Estimated by a model fitted to DFT

Compound; Case; Method; Remark; Result
4H-carborundum; Mg replacing Si neighboring B replacing Si; ML-HSE06; shallow levels aren't counted; ε(+1/0) − Ev 0.13 eV
theta-aluminum(III) oxide; Co interstitial neighboring S replacing O; ML-estimated HSE06; -; pair binding energy (S(O)[+1] + Coᵢ[+2] → (S(O)-Coᵢ)[+3], energy cost of separating the pair) -0.65 eV
monoclinic hafnium(IV) oxide; N replacing O neighboring Li replacing Hf; ML-estimated HSE06; shallow levels aren't counted; ε(-1/-2) − Ev 2.78 eV
aluminium nitride (AlN); W replacing Al neighboring Sc replacing Al; ML-HSE06; shallow levels aren't counted; ε(+2/+1) − Ev 2.44 eV